Rough figures, taken from calculations and perturbed at random

α-GaN, Li_Ga-H_i pair / approximate HSE06 / binding energy for all-neutral constituents: 4.72 eV
Hf0.5Zr0.5O2 in hafnia's polar orthorhombic form, with Hf and Zr in alternate (001) planes, F in place of one O atom paired with substitutional N on the O sublattice / approximate HSE06 / pair binding energy at total charge +4: -0.26 eV
α-quartz SiO2, Al on the Si sublattice paired with one Al atom in place of a host Si atom at nearest-neighbour distance / approximate HSE06 / binding energy in the neutral charge state: 0.5 eV
BN in F-43m, +1 state of interstitial Ru atoms, zinc-blende, unpaired electrons: 1 / approximate r2SCAN / migration barrier (in all three dimensions): 1.82 eV
sapphire (Al2O3), F in place of one O atom next to a vacancy on the O site / approximate HSE06 (remark: F_O–v_O(-2) has rearranged away from the named sites) / binding energy at E_F = the conduction band's bottom: 0.88 eV
monoclinic HfO2, Mg_i in the +2 charge state / approximate r2SCAN / diffusion barrier (within the (-1 0 2) plane): 2.62 eV
silicon, Sb substituting for Si paired with the Te-on-Si substitution at nearest-neighbour distance / approximate HSE06 / binding energy (positive if they attract) (Fermi level at the valence band's top): -1.2 eV
zinc-blende GaAs in F-43m, B on Ga's site next to Te on As's site / approximate HSE06 / E_B (neutral): -0.13 eV
β-Ga2O3 in C2/m, N_O substitution next to an extra, interstitial gallium atom / approximate HSE06 / neutral complex dissociation energy: 3.11 eV
beta-Si3N4, nearest-neighbor pair of Ti on the Si site and C substituting for Si / approximate HSE06 / charge-conserving binding energy for C_Si(-1) + Ti_Si(-1) → C_Si–Ti_Si(-2): 0.46 eV
4H-SiC, B substituting for C in the first coordination shell of one Sc atom in place of a host Si atom / approximate HSE06 (remark: B_C–Sc_Si can rearrange into a lower defect) / binding energy for all-neutral constituents: 1.53 eV